Neural-network predictions for real and hypothetical materials.

trigonal SrNiCoF6 (space group #163) by ML-r²SCAN+U and HSE06 -> electronic permittivity 2.16
Ti3CrSiO10 (space group P21) by ML-r²SCAN+U and HSE06 -> electronic permittivity 5.74
tetragonal Ca2Sr2P2O (space group #139) by ML-HSE06 -> electronic permittivity 6.17
ZnBr2 (space group Pa-3) by ML-r2SCAN -> electronic permittivity 4.26
hexagonal La3TiSi2Sb3O18 (space group #176) by ML-HSE06 -> electronic permittivity 3.53
monoclinic CaYCrTiO6 (space group #7) by ML-HSE06, on the structure from r²SCAN -> electronic permittivity 4.83
orthorhombic Sr3Ca2O5 (space group #71) by ML-r²SCANh -> electronic permittivity 3.40
hexagonal CsRbGd2O4 (space group #187) by ML-r2SCAN -> electronic permittivity by r2SCAN 3.77
orthorhombic KTaZnGa2O7 (space group #52) by ML-HSE06 -> electronic permittivity 3.18
hexagonal KSc3O5 (space group #187) by ML-HSE06 -> electronic permittivity 3.60
tetragonal SnGe2Si (space group #122) by ML-HSE06 -> electronic permittivity 15.1
tetragonal RbGeICl2 (space group #102) by ML-r²SCAN+rVV10 and HSE06 -> electronic permittivity 5.26
triclinic PaBr11 (space group #2) by ML-HSE06 -> electronic permittivity 4.04
tetragonal MgCd2ZnTe4 (space group #82) by ML-HSE06 -> electronic permittivity 6.54
triclinic SrSeO4·H2O (space group #2) by ML-r²SCAN and HSE06 -> electronic permittivity 2.59
tetragonal Mn2HF3 (space group #92) by ML-HSE06 -> electronic permittivity 2.60
tetragonal Cd4As2O (space group #139) by ML-r²SCANh -> electronic permittivity 12.0
Cu2Cd3O5 (space group C2/c) by ML-HSE06, on the structure from r²SCAN+U -> electronic permittivity 5.38
triclinic Ti2ON2 (space group #1) by ML-r2SCAN -> electronic permittivity 10.3
orthorhombic Rb3HfF7 (space group #40) by ML-r2SCAN -> electronic permittivity by r2SCAN 2.04
monoclinic Mg(IO4)2 (space group #14) by ML-r2SCAN -> electronic permittivity by r2SCAN 3.19
Hf2Zn3Ni3SnO12 (space group P-1) by ML-HSE06 -> electronic permittivity 4.00
orthorhombic Sr2CaMoN4 (space group #31) by ML-r2SCAN -> electronic permittivity 4.90
orthorhombic Ga3Bi2S6 (space group #62) by ML-r²SCAN and PBEsol -> electronic permittivity 8.3
triclinic Li2CaTcS2O4 (space group #2) by ML-r²SCAN+U and HSE06 -> electronic permittivity 4.04
triclinic La2Sn2O7 (space group #2) by ML-r2SCAN -> electronic permittivity by r2SCAN 3.95
tetragonal CsSr2GeO4F (space group #140) by ML-r2SCAN -> electronic permittivity 3.11
Ca2La3As3O14 (space group R-3m) by ML-HSE06 -> electronic permittivity 3.63
triclinic Ca15GeSb4Se6S16 (space group #2) by ML-r²SCAN and r²SCAN+rVV10 -> electronic permittivity 6.91
trigonal Sr2Li6Ta3Nb7O24 (space group #144) by ML-r2SCAN -> electronic permittivity 8.2
tetragonal NiGaCrO4 (space group #91) by ML-r²SCAN and r²SCAN+rVV10 -> electronic permittivity 4.67
tetragonal Cs3RbMo2S8 (space group #141) by ML-r²SCAN and r²SCAN+rVV10 -> electronic permittivity 4.06